Estimates only: a machine-learned model predicted what each named method would give, and no value below is a calculation or measurement. Some random noise has been added.

The short answer is that the ML-estimated r2SCAN meta-GGA segregation energy (minimum dopant energy over interface sites minus its energy within the semiconductor) for a single nickel interstitial where Nb3Ge meets Si (111) (remark: an idealized interface) is -1.80 eV.
In the case of indium at a site normally held by Si at the interface that Si (100) forms with Os (hcp) (remark: an idealized interface), the interface segregation energy (referenced to the dopant inside the semiconductor, negative if the best interface site attracts it) from ML-estimated r2SCAN meta-GGA is -2.2 eV.
The ML-estimated r2SCAN meta-GGA result for the energy of segregation (dopant at the optimal interface site minus dopant in the semiconductor) of a single titanium interstitial at the junction of TiGe2 and Si (111) (remark: an idealized interface) is -1.33 eV.
For the minimum segregation energy (interface minus semiconductor interior, at the most favourable site) of one nickel atom in an interstitial position at the MoN/Si (110) interface (remark: an idealized interface), ML-estimated r2SCAN meta-GGA yields about -0.54 eV.
Next is copper at an interstitial site in the interfacial region of Ag/Si (110) (remark: an idealized interface), where ML-estimated r2SCAN meta-GGA puts the interface segregation energy (lowest-energy interface site minus semiconductor bulk site) at -1.4 eV.
Turning to interstitial fluorine at the interface of Re on Si (110) (remark: an idealized interface), the ML-estimated r2SCAN meta-GGA energy of segregation (dopant at the optimal interface site minus dopant in the semiconductor) amounts to about -1.8 eV.
What does ML-estimated r2SCAN meta-GGA give for the solute segregation energy (energy with the dopant at its preferred interface site less that with it in the semiconductor) of an extra ruthenium atom between lattice sites at the buried interface of YRh-covered Si (111) (remark: an idealized interface)? about -2.5 eV.
Result for substitutional tellurium at the interface of HfGe2 on Ge (100) (remark: an idealized interface), ML-estimated r2SCAN meta-GGA level, best-site segregation energy (interface minus semiconductor interior): -3.10 eV.
The ML-estimated r2SCAN meta-GGA best-site segregation energy for the BaGe6 (relaxed from COD 4341768)/Si (110) interface with tungsten at an interstitial site (remark: an idealized interface) is -1.1 eV.
As for an extra fluorine atom between lattice sites sitting between the YIn3 film and the Ge (111) surface (remark: an idealized interface), the segregation energy (best interface site versus semiconductor bulk, negative values favour pile-up) with ML-estimated r2SCAN meta-GGA comes out at -2.56 eV.
Property: segregation energy per dopant atom; system: one arsenic atom in place of a host Si atom at the interface between amorphous Ta0.7La0.3O2.2 and Si (100) (remark: an idealized interface; a learned potential made the glass); ML-estimated r2SCAN meta-GGA value: -0.7 eV.
The ML-estimated r2SCAN meta-GGA value of the dopant segregation energy (best interface site relative to the semiconductor interior, negative if the interface is preferred) for an interstitial oxygen atom at an interface site in the Nb3Ge/Ge (111) stack (remark: an idealized interface) is -0.8 eV.
Note on tin on a host lattice site at the NiGa (CsCl type)/SiGe (110) interface (remark: an idealized interface): bulk-to-interface segregation energy with ML-estimated r2SCAN meta-GGA is -0.1 eV.
ML-estimated r2SCAN meta-GGA puts the segregation energy (minimum dopant energy over interface sites minus its energy within the semiconductor) for substitutional aluminum located at the Si (100)/PdSn3 boundary (remark: an idealized interface) at about -1.3 eV.
